a-HfSiO₄ with a Mg₃Al overlayer / ML-r2SCAN (remark: a learned potential made the glass) / unrelaxed work of adhesion 1.39 J/m2